# A fitted model's guesses (not simulated directly)

| formula | space group | functional | conduction band spin-splitting energy [meV] |
|---|---|---|---|
| Cl8 Hg2 Pd1 Rb2 | #12 | ML-r2SCAN+SOC | 0 |
| Ge8H3Cl3S2O2 | P-1 | ML-r2SCAN+SOC | 0 |
| Au2 Dy1 La1 Se3 Sr2 Te3 | #9 | ML-r2SCAN+SOC | 3 |
| K1 S4 Y1 | #125 | ML-r2SCAN+SOC | 0 |
| Ac6 Br1 H7 N2 O3 Pb1 | #14 | ML-r2SCAN+SOC | 0 |
| Al1 F4 H1 K2 | #123 | ML-r2SCAN+SOC | 0 |
| KBa4Cu2AgPo4F4 | C2 | ML-r2SCAN+SOC | 2 |
| Cl2 Cs1 Na1 | #166 | ML-r2SCAN+SOC | 0 |
| Ba3 F14 K1 Sr3 Tl1 | #12 | ML-r2SCAN+SOC | 0 |
| H8 N4 O6 Zr5 | #2 | ML-r2SCAN+SOC | 0 |
| Ga2 K3 S36 Sc21 | #7 | ML-r2SCAN+SOC | 0 |
| O4 Sn1 Sr2 | #139 | ML-r2SCAN+SOC | 0 |
| N2S3O | P1 | ML-r2SCAN+SOC | 0 |
| Br1 O1 S1 Ta1 | #160 | ML-r2SCAN+SOC | 62 |
| Li3 Rb1 S4 Zr1 | #33 | ML-r2SCAN+SOC | 1 |
| Ag1 O13 P4 Ta1 | #19 | ML-r2SCAN+SOC | 20 |
| C12 Ca1 I14 S8 | #14 | ML-r2SCAN+SOC | 0 |
| H3 Mg1 Na1 | #194 | ML-r2SCAN+SOC | 0 |
| Ca2 Li3 Nb1 Se6 | #12 | ML-r2SCAN+SOC | 0 |
| SrZnMoF7 | P21/c | ML-r2SCAN+SOC | 0 |
| Ba3 H1 I1 O9 Ti1 | #14 | ML-r2SCAN+SOC | 0 |
| Li2 O6 Pb1 Te1 | #149 | ML-r2SCAN+SOC | 0 |
| Br17 Pa1 Rh2 | #2 | ML-r2SCAN+SOC | 0 |
| Bi1 Br6 In1 | #12 | ML-r2SCAN+SOC | 0 |
| As1 F6 H12 N1 O2 Si10 | #2 | ML-r2SCAN+SOC | 0 |
| C3 Ga3 Sc1 | #194 | ML-r2SCAN+SOC | 0 |
| Al1 As1 Rb1 | #12 | ML-r2SCAN+SOC | 0 |
| Ba1 Fr1 Nb1 S4 | #11 | ML-r2SCAN+SOC | 0 |
| Cl3 F3 I1 Nb3 S1 | #156 | ML-r2SCAN+SOC | 0 |
| Ag1 Bi1 Ge1 S4 | #74 | ML-r2SCAN+SOC | 0 |
| Ca1 Rb2 S4 U1 | #10 | ML-r2SCAN+SOC | 0 |
| As1 Ca1 K1 O4 | #62 | ML-r2SCAN+SOC | 0 |